Predictions of a model fitted to DFT for materials that may not exist.

When ScCuMn [P63mc] is calculated with ML-r2SCAN meta-GGA, the width of the hyperbolic frequency range is 0.00 eV. We ran ML-r2SCAN+rVV10 on Ga₅PaAu₂ [No. 139] and found that its estimated fundamental gap including spin–orbit effects is 0.0 eV. When BeScCsTe₃ [No. 2] is calculated with ML-r2SCAN+rVV10 shifted to the HSE06 gap, the c-axis refractive index at 589 nm is 3.0. When cubic HfN(100) on an orthorhombic PdSi(011) substrate is calculated with ML-r2SCAN+rVV10, the contact potential difference Φ(HfN) − Φ(PdSi) is -2.6 eV.